Estimates, from a fitted model

Columns: ML-estimated thermal conductivity λ [W/(m K)]; ML-estimated maximum zone-centre phonon frequency [THz]; ML-estimated formation enthalpy [eV/atom]; ML-estimated bulk modulus [GPa]
Ca10Ge3H4O18 | 3.08, 54.5, -2.69, 79
Ho2Fe12As7 | 2.86, 9.74, -0.40, 130
KGaS2 | 2.77, 11.8, -1.26, 31
Rb0.2Cs0.8I | 0.76, 2.25, -1.79, 13
KSe | 1.10, 7.42, -1.10, 18
SnPdS4 | 10.8, 11.6, -0.39, 40
Zn(InO2)2 (I-4) | 11.2, 18.6, -1.87, 170
Sr0.42Hg0.58F2 | 1.29, 10.6, -2.66, 77
Na3PrCl6 | 0.94, 7.59, -2.34, 22
Ba3AlSb3 | 0.84, 7.80, -1.05, 30
ScNb3S6 | 4.91, 12.8, -1.53, 100
N0.2C0.8 | 63, 57.0, 0.20, 56
Ge1.9Si0.1H2O3 (R-3) | 1.69, 66.4, -1.25, 19
Nd0.08Sc0.92BO3 | 10.4, 39.6, -3.36, 160
Zr0.9Ti0.1CoSb | 11.9, 8.00, -0.77, 130
CsMnHg3 | 2.68, 4.56, -0.13, 23
Cd0.08Zn0.92Te | 5.3, 5.68, -0.59, 49
Cs3Gd2F9 | 1.37, 13.0, -3.78, 32
ZnSiP0.3As1.7 | 8.4, 13.7, -0.28, 78
Cs5Li4Ce2SN5 | 1.25, 21.1, -0.81, 31
GdFe4Rh12 | 18.6, 8.03, -0.22, 220
YMnSb | 2.86, 6.31, -0.77, 65
Cu0.9Sr0.1Br2 | 1.08, 7.85, -0.65, 14
PtNiSb | 21.4, 6.83, -0.35, 170